Mg6RuZn12 in R-3 by ML-DFT-r2SCAN => interband ε2 (5 eV) 3.35